formula; space group; system; functional; remark; result
R3m BaTiO3(11-20) on P4/nmm LaSF(101), fit 3; -; -; ML-r²SCAN+rVV10 with HSE06 band edges; -; valence band offset ΔEv (positive if lower in LaSF) -1.40 eV
In0.3125Ga0.6875As0.5625Sb0.4375/Al0.3125Ga0.6875As0.9375Sb0.0625 heterostructure on a (001) In0.25Al0.75As substrate; -; -; ML-HSE06+SOC; this method failed a lab check; conduction band offset ΔEc (positive if lower in In0.3125Ga0.6875As0.5625Sb0.4375) 0.22 eV
amorphous Si52P19B17Li12 oxide; -; -; ML-r²SCAN+rVV10; a learned potential made the glass; density ρ 2.24 g/cm3
ZrIrSi; P-62m; Si–Ir antisite pair, charge: 0; ML-DFT-r2SCAN; -; energy cost of swapping two nearby atoms 2.10 eV
HfGa3; I4/mmm; -; ML-rev-vdW-DF2; -; formation energy per atom -0.43 eV atom⁻¹
Tl(0001) on LaScO3(010) (orthorhombic perovskite structure); -; -; ML-r²SCAN+rVV10; this method failed a lab check; work of separation 1.03 J/m2
Sr3PS2N2I; P2_1/c; -; ML-DFT-r2SCAN; -; bulk modulus 46.8 GPa
CaRuTeO6; P4_32_12; at 300 K; ML-DFT-r2SCAN; -; κ_lat without phonon-isotope scattering 6.3 W/m-K
CrCo2Ga3; P4/mmm; (103) surface plane; an ML model of the study of adsorption in HSE06+D4 (starting from r²SCAN+D4's structures); -; E_ads of CO (HSE06+D4) -1.94 eV
CaCrO4(100) (I4_1/amd) covered by GeSb2Te4(0001) (R-3m); -; -; ML-r²SCAN+rVV10 with HSE06 band edges; -; valence band offset ΔEv (positive if lower in CaCrO4) 3.40 eV
Bi(01-12) (R-3m) on top of Nd2O2Se(01-11) (P-3m1); -; -; ML-r²SCAN+rVV10; this method failed a lab check; work of separation 0.42 J/m2
PbV4Se8; C2/m; -; ML-DFT-HSE06; -; estimated band-gap energy 0.30 eV
Ag2ZnGeTe4; I-42m; -; ML-DFT-r2SCAN; -; formation energy per atom -0.20 eV atom⁻¹
BaAgSeF; P4/nmm; (102) surface plane, from the bulk band edges; ML-DFT-HSE06; -; ionization potential 4.59 eV
Ag5ZnAl2; Pbam; -; ML-DFT-r2SCAN; -; modulus of rigidity 30.5 GPa
Ac2Mn2O3S2; R3m; -; ML-DFT-HSE06; -; estimated band-gap energy 3.11 eV
La0.5Y0.5ScO3/KTaO3 heterostructure on a (001) SrTiO3 substrate; -; -; an ML model of a dielectric-dependent hybrid+SOC; this method failed a lab check; conduction band offset ΔEc (positive if lower in La0.5Y0.5ScO3) -2.78 eV
amorphous S0.63Ga0.23Se0.14; -; -; an ML model of a learned potential; -; density ρ 2.97 g/cm3
Ti3Ir2Os2Au3; Pbam; -; ML-DFT-r2SCAN; -; formation energy per atom -0.51 eV atom⁻¹
Cr3BP; P-42_1m; neutral V(Cr), Cr-rich; ML-DFT-r2SCAN; -; E_form 1.29 eV
amorphous Sn0.41Zn0.29Ge0.23Al0.07O1.68; -; -; ML-r²SCAN+rVV10; a learned potential made the glass; Young's modulus 107 GPa
Na2PuScTe3S; P2_1/m; -; ML-DFT-r2SCAN; -; formation energy per atom -1.53 eV atom⁻¹
amorphous Zr0.53La0.33Si0.14O1.83; -; -; ML-r²SCAN with HSE06's shift; "a learned potential made the glass; this method failed a lab check"; estimated optical band gap (Tauc) 5.34 eV
amorphous Mo52Zr23Te18Na7 oxide; -; -; ML-r²SCAN with HSE06's shift; "a learned potential made the glass; this method failed a lab check"; estimated optical band gap (Tauc) 3.89 eV